Estimates, from a fitted model

# ML-estimated high-frequency permittivity; ML-estimated formation enthalpy [eV/atom]; ML-estimated thermal conductivity λ [W/(m K)]; ML-estimated energy gap [eV]
Rb2S2Zn 3.51, -1.28, 1.2, 3.96
BeRbSb (#129) 7.1, -0.31, 5.3, 1.28
NaGaS2 4.25, -1.18, 3.5, 3.55
Ag5BiO5 7.0, -0.39, 1.1, 1.12
Be2CaSb2 10.8, -0.43, 7.3, 0.69
Mg0.84Fe0.16O 3.27, -2.81, 7.7, 3.48
Ca2HfPb2S6 7.7, -1.54, 0.9, 1.76
DyH3O5Si 2.92, -2.48, 1.9, 6.68
B0.69In0.31N 4.89, -0.67, 12, 3.54
O8Sm4Ti 4.42, -3.71, 1.6, 3.50
Ce2S6Sn2Te 7.5, -1.35, 0.71, 1.44
Cs8O6Sn 3.43, -1.52, 0.58, 2.58
C3Cl11Tl2 3.27, -0.54, 0.8, 4.21
Be2Cl7Ga3Te3 3.96, -1.18, 1.4, 3.47
O3ScTm 4.11, -3.94, 2.9, 5.89
HfO12Se2Te2 3.73, -1.51, 2.2, 3.89
KNi0.7Zn0.3F3 (#221) 2.10, -2.69, 3.5, 5.82
Ni2O4Pt 5.5, -1.04, 8, 2.37
Zr3CrHO8 4.48, -3.16, 2.3, 2.91
Sr2Ca(BrO)2 3.34, -2.96, 1.8, 5.29
Ca7Fe2O19Sc6 4.22, -3.36, 3.8, 2.93
KSn3 17.6, -0.25, 6.5, 0.54
RuBr4 6.4, -0.39, 1.4, 1.27
Fe4NaSe2Te3 10.6, -0.39, 1.8, 0.39
InBiTeS2 12.1, -0.44, 0.63, 0.92
CaCu3Se12Ti4 15.0, -1.03, 0.8, 0.19
Nd2Pb2S7 9.3, -1.27, 0.76, 1.45
PbZr0.35Mo0.65O3 (#99) 6.5, -2.07, 1.7, 1.81
CaZr4Cu3O12 5.1, -2.86, 2.8, 2.10
Al0.64In0.13Ga0.23Sb0.04N0.96 4.83, -1.14, 11, 3.35
MgP2 6.7, -0.53, 7.2, 2.12